Estimated by a model fitted to DFT

formula & theory & remark & work of separation [J/m²] \\
\hline
TaC(100) (Fm3̄m) on top of Ni₂Si(100) (Pnma) & ML-estimated r²SCAN+rVV10 & - & 3.6 \\
Cu₂GeTe₃(121) (Imm2) on top of WTe₂(001) (Pmn2₁) & ML-estimated r²SCAN+rVV10 & - & 0.2 \\
BaBiO₃(101̄) (C2/m) on top of BN(110) (F4̄3m) & ML-estimated r²SCAN+rVV10 & - & 1.9 \\
AlInAs₂(001) (P4̄m2) [zincblende (100)] on top of Sr₂Sn(001) (Pnma) & ML-estimated r²SCAN+rVV10 & - & 1.3 \\
Pt(100) (Fm3̄m) on top of Ir₂Si(100) (Pnma) & ML-estimated r²SCAN+rVV10 & - & 4.5 \\
Hf(0001) on B-ended NbB2(0001) (aluminium diboride structure) & ML-estimated r²SCAN+rVV10 & this method has passed no lab check, and failed one on pairs that react & 7.2 \\
Zr(101̄1) (P6₃/mmc) on top of La₂Pd₂O₅(100) (P4₂/m) & ML-estimated r²SCAN+rVV10 & this method failed a lab check: work of separation & 3.5 \\
HoRh(100) (Pm3̄m) on top of BaTiO₃(110) (P4mm) & ML-estimated r²SCAN+rVV10 & this method failed a lab check: work of separation & 2.1 \\
Mo(110) coating on Mg-terminated MgB₂(0001) (aluminium diboride structure) & ML-estimated r²SCAN+rVV10 & this method has passed no lab check, and failed one on pairs that react & 3.1 \\
Pd(001) coating on Al-terminated Ti₂AlC(0001) (211 MAX structure) & ML-estimated r²SCAN+rVV10 & this method has passed no lab check, and failed one on pairs that react & 5.1 \\
NbP(001) (I4₁md) on top of KNdTe₂(101̄4) (R3̄m) & ML-estimated r²SCAN+rVV10 & this method failed a lab check: work of separation & 1.5 \\
HfSiO₄(100) (I4₁/amd) on top of Mg₃Nb₆O₁₁(011̄2) (P3̄m1) & ML-estimated r²SCAN+rVV10 & - & 1.5 \\
Ru(101̄0) (P6₃/mmc) on top of OsSb₂(010) (Pnnm) & ML-estimated r²SCAN+rVV10 & this method failed a lab check: work of separation & 2.9 \\
Cu₃Sn(001) (Pmmn) on top of Li(100) (Im3̄m) & ML-estimated r²SCAN+rVV10 & - & 1.8 \\
Na(110) (Im3̄m) on top of YTaO₄(001) (P2/c) & ML-estimated r²SCAN+rVV10 & this method failed a lab check: work of separation & 0.7 \\
I4/mcm RbN3(001) on I4/mmm BaO2(001) & ML-estimated r²SCAN+rVV10 & - & 0.4 \\